{"compound": "Cs3CePu2S6", "space_group": "C2/m", "method": "ML-r2SCAN and r2SCAN+rVV10", "static dielectric constant ε0": 12.1}
{"compound": "KFeBr3", "space_group": "Pnma", "method": "ML-r2SCAN+U+rVV10 and HSE06", "static dielectric constant ε0": 7.2}